Estimates for ideal, clean interfaces

trigonal Ti2O(10-10)/trigonal GeO2(10-11) junction
functional: estimated r2SCAN+rVV10
remark: this method failed a lab check: work of separation
work of separation: 4.13 J/m^2

bcc V(110)/cubic Co2MnSi(110) junction
functional: estimated r2SCAN+rVV10
work of separation: 5.29 J/m^2